Q: What does ML-r2SCAN give for MgSc3Al3Pt11 (space group C2/m)?
A: The volume is 16.2 Å³ per atom.

Q: What does ML-r²SCAN + SOC give for CdZnTePo (space group #24)?
A: The valence spin splitting is 0.02 meV.